Formula & Space group & System & Method & Remark & Result \\
\hline
GaN–amorphous In0.9Ta0.1O1.6 interface & - & - & ML-r²SCAN with hybrid band edges & a learned potential made the glass; this method failed a lab check & band offset CBM(In0.9Ta0.1O1.6) − CBM(GaN) -1.25 eV \\
amorphous La0.9Ca0.1O1.24N0.14 on 4H-SiC & - & - & ML-r²SCAN with hybrid band edges & a learned potential made the glass; this method failed a lab check & band offset CBM(La0.9Ca0.1O1.24N0.14) − CBM(4H-SiC) -0.18 eV \\
triclinic SmMoO4Br & P1, #1 & - & ML-DFT (r2SCAN) & - & static dielectric constant 10.5 \\
amorphous Si50La30Al20 oxide & - & - & ML-hybrid DFT (HSE06) & a learned potential made the glass & estimated bandgap with tail states 5.71 eV \\
orthorhombic barium disilicate & - & Cl_{O}, under the most favorable growth conditions for the defect & ML-r²SCAN with HSE06 band edges & further charges may be stable & formation energy (EF = Eg/2) 1.09 eV \\
monoclinic Na3Tm2InSe6 & C2/m, #12 & Sn_{In} & ML-DD-RSH-CAM & further charges may be stable; 4f levels left out & (0/−1) level relative to the valence band maximum 1.68 eV \\
triclinic Y2Bi12PdMoO24 & P1, #1 & - & ML-DFT (r2SCAN) & - & estimated bandgap 1.01 eV \\
triclinic Au30H22N2 & P-1, #2 & - & ML-r²SCAN+rVV10 & - & E_f 0.09 eV/atom \\
ZrW gate on amorphous ZrO2 & - & - & ML-DFT (r2SCAN) & a learned potential made the glass & ideal work of separation with unrelaxed surfaces 3.84 J m-2 \\
monoclinic K6H2ClF3 & C2/m, #12 & (1 0 -1) slab & ML-DFT (r2SCAN) & - & valence band maximum below the vacuum level 4.18 eV \\
β-Al0.5Ga1.5O3/β-Al0.25In0.25Ga1.5O3 on β-Y1.25Ga0.75O3(−201) & - & - & an ML model of a dielectric-dependent hybrid + spin-orbit coupling & this method failed a lab check & band offset VBM(β-Al0.5Ga1.5O3) − VBM(β-Al0.25In0.25Ga1.5O3) -0.12 eV \\
Mg3ZnCd4Te8 & I-42m & - & ML-hybrid DFT (HSE06) & - & ε∞ 6.21 \\